Approximate values from a learned model:

We ran ML-r2SCAN meta-GGA on crystalline V3Bi on amorphous HfO2 (remark: a learned potential made the glass) and found that its work per unit area to separate the interface without relaxation is 1.9 J/m^2. When the Rh$_{2}$P/GaN(10$\bar{1}$0) metal-semiconductor junction is calculated with ML-r2SCAN with HSE06 band edges (remark: this method failed a lab check), the electron Schottky barrier is 1.1 eV. When interstitial H in Ba2Sb7I (space group P213) is calculated with an ML model of the study of a defect (r2SCAN, against HSE06's band edges) (remark: further charges may be stable), the mid-gap defect formation energy in the most favourable chemical-potential limit is 1.4 eV. We ran ML-r2SCAN meta-GGA on the (11-21) surface of Cu3Te16Pd4Au (space group P-6) and found that its surface formation energy is 0.3 J/m^2. When amorphous Hf$_{0.42}$Ge$_{0.36}$Ti$_{0.15}$Si$_{0.07}$O$_{2}$ is calculated with ML-r2SCAN+rVV10 (remark: a learned potential made the glass), the formation energy per atom (E$_{form}$) is -2.9 eV/atom. When hexagonal Ca$_{2}$MgC (space group P6$_{3}$/mmc) is calculated with ML-r2SCAN meta-GGA, the estimated VBM–CBM gap is 0.0 eV. When the (11$\bar{2}$) surface plane of monoclinic Ca$_{2}$PdZn (space group P2$_{1}$/m) is calculated with ML-r2SCAN meta-GGA, the E$_{vac}$ − E$_{F}$ is 3.1 eV. We ran ML-r2SCAN+U on rhombohedral FrCs$_{3}$Fe$_{8}$Cl$_{28}$ (space group R$\bar{3}$m) and found that its electron effective mass is 23 m_e. We ran ML-r2SCAN+U+rVV10 on MnCrZrO7 (space group R-3) and found that its E$_{f}$ is -2.3 eV/atom. We ran an ML model of the study of a defect (r2SCAN, against HSE06's band edges) on Sb at the Te position in tetragonal ordered SiTe$_{1.25}$Se$_{0.75}$ (space group I$\bar{4}$c2) (remark: further charges may be stable) and found that its mid-gap defect formation energy in the most favourable chemical-potential limit is 1.6 eV. When amorphous Ge22Se60Te18 is calculated with ML-HSE06 hybrid DFT (remark: a learned potential made the glass), the estimated band gap (tail states excluded) is 2.0 eV. When amorphous La$_{0.69}$Si$_{0.27}$Ti$_{0.04}$O$_{x}$N$_{y}$ (N/(N+O) = 0.17) is calculated with ML-r2SCAN meta-GGA (remark: a learned potential made the glass), the formation energy per atom (ΔE$_{f}$) is -3.1 eV/atom.